Machine-learning estimates, not calculations

When CuAu3(110) [Pm-3m] on a potassium hexachloroplatinate (110) [Fm-3m] substrate is calculated with ML-predicted r2SCAN+rVV10 (remark: this method failed a lab check: work of separation), the work of separation is 0.61 J/m².
We ran ML-predicted r2SCAN+rVV10 on divanadium carbide (110) [Pbcn] on an YRh2(100) [Fd-3m] substrate and found that its work of separation is 4.52 J/m².